Crystal; Space group; System; Functional; Result
Cr2Ca2O2(MnO4)(PO4); C2; -; ML-r2SCAN; largest local moment 2.45 μB
Y3SnN4; Cmmm; neutral N monovacancy; ML-r2SCAN; ΔM_tot per vacancy 0.000 μB
MgMnBeNiF8; P-1; (1-21) facet, from the bulk band edges; ML-r2SCAN+U; EA 3.51 eV
C(BF4)2; C2; -; ML-r2SCAN+rVV10; shear sound velocity 1.66 km/s